Estimated by a model fitted to DFT

Q: What does ML-estimated r²SCAN+rVV10 give for Pd3Sn (110) (Pm-3m)/NbIr3 (111) (Pm-3m)?
A: The work of separation (WoS) is 3.81 J/m².